- amorphous Sb40Nb19Se41: ML-r²SCAN+rVV10 (remark: a learned potential made the glass) Young's modulus 33.0 GPa